Predictions of a model fitted to DFT (not calculations)

ML-DFT (r2SCAN) run on Ba2O5P(100) in C2/c finished: ionization potential = 4.81 eV
ML-DFT (r2SCAN) run on Ca2LaSi2PO9 in P21/c, (11-1) surface finished: ionization potential = 5.35 eV
ML-r²SCAN+rVV10 run on ordered MgSe0.75S0.25(01-18) in R-3m finished: ionization potential = 5.40 eV
ML-DFT (r2SCAN) run on RhS4ScSr(110) in Pnma finished: ionization potential = 4.98 eV
ML-r²SCAN+U run on CSi(100) in Fm-3m finished: ionization potential = 4.75 eV
ML-DFT (r2SCAN) run on MgMnO6Te(0001) in P312 finished: ionization potential = 7.89 eV
ML-DFT (r2SCAN) run on O5STi(010) in C2/c finished: ionization potential = 8.45 eV
ML-r²SCAN+rVV10 run on N2O9PdSi4(001) in P-1 finished: ionization potential = 6.38 eV
ML-DFT (r2SCAN) run on AgO10Pr4Re(011) in P-1 (remark: 4f levels left out) finished: ionization potential = 5.21 eV
ML-r²SCAN+U run on O11Sr3Te4(010) in P-1 finished: ionization potential = 5.78 eV
ML-r²SCAN+U run on GaNd3O6(110) in Cmc21 (remark: 4f levels left out) finished: ionization potential = 5.24 eV
ML-DFT (r2SCAN) run on NaP3Sr4(010) in Cmcm finished: ionization potential = 2.91 eV